Neural-network predictions for materials that may not exist:

ML-r2SCAN run on IrGe on AlN (10-10) finished: interface energy = 2.17 J/m²
ML-r2SCAN run on RhTe2 on β-Ga2O3 (100) finished: interface energy = 1.24 J/m²
ML-r2SCAN run on RhPb2 on CdSe(0001) finished: interface energy = 0.25 J/m²
ML-r2SCAN run on Re3B on AlP (110) finished: interface energy = 1.84 J/m²
ML-r2SCAN run on TiSi2 on β-Ga2O3 (010) finished: interface energy = 0.19 J/m²
ML-r2SCAN run on V3Si on AlN (000-1) finished: interface energy = 2.46 J/m²
ML-r2SCAN run on Ti3SiC2 on ZnSe (001) finished: interface energy = -1.39 J/m²
ML-r2SCAN run on CuAl on CdTe (110) finished: interface energy = 1.01 J/m²
ML-r2SCAN run on AuPb2 on AlN (000-1) finished: interface energy = 1.95 J/m²
ML-r2SCAN run on NbIr on Ge(001) finished: interface energy = 0.88 J/m²
ML-r2SCAN run on Ru2B3 on Ge (111) finished: interface energy = 1.17 J/m²
ML-r2SCAN run on WP2 on InGaP2 (110) finished: interface energy = 1.42 J/m²
ML-r2SCAN run on ScRh on 6H-SiC (000-1) finished: interface energy = 1.70 J/m²
ML-r2SCAN run on AuCu on GaP (100) finished: interface energy = 0.85 J/m²
ML-r2SCAN run on YSe on InP (110) finished: interface energy = -0.10 J/m²
ML-r2SCAN run on Mg2La on InP (100) finished: interface energy = -1.49 J/m²
ML-r2SCAN run on HfMo2 on GaAs (100) finished: interface energy = 0.41 J/m²
ML-r2SCAN run on Rh on AlN (0001) finished: interface energy = 2.32 J/m²
ML-r2SCAN run on Eu on β-Ga2O3(001) finished: interface energy = -4.89 J/m²
ML-r2SCAN run on Ni5Ga3 on CdZnTe2 (110) finished: interface energy = 1.11 J/m²
ML-r2SCAN run on YPt3 on diamond (100) finished: interface energy = 4.27 J/m²
ML-r2SCAN run on Cr3Si on F-terminated diamond (110) finished: interface energy = -2.12 J/m²
ML-r2SCAN run on In on BP (110) finished: interface energy = 1.34 J/m²
ML-r2SCAN run on Y3Au2 on Ga2AsSb(110) finished: interface energy = -1.13 J/m²
ML-r2SCAN run on HfC on Ge (110) finished: interface energy = 0.90 J/m²
ML-r2SCAN run on ScIr on ZnO(000-1) finished: interface energy = -2.10 J/m²
ML-r2SCAN run on Pd2Si on InGaP2 (001) finished: interface energy = 0.91 J/m²
ML-r2SCAN run on TiFe on GaAs (100) finished: interface energy = 0.85 J/m²
ML-r2SCAN run on NiP on Si(110), with segregated Sb finished: interface energy = 1.09 J/m²
ML-r2SCAN run on ReB2 on GaN (10-10) finished: interface energy = 3.12 J/m²
ML-r2SCAN run on Pt7Cu on Ge(110) finished: interface energy = -1.24 J/m²
ML-r2SCAN run on Ru on CdSe (10-10) finished: interface energy = 1.59 J/m²